Machine-learning estimates for possibly hypothetical materials (not simulated directly).

At the ML-r²SCAN+rVV10 with HSE06 band edges level, Te_Sb in AlGa₂Sb₃ [I4̄m2] (remark: further charges may be stable) shows a (0/-1) acceptor level below the conduction band of 0.01 eV.